## thallium bismuth sulfide (TlBiS₂) (C2/c, #15)
ML-r2SCAN and r2SCAN+rVV10 results
ionic part of the relative permittivity: 39.1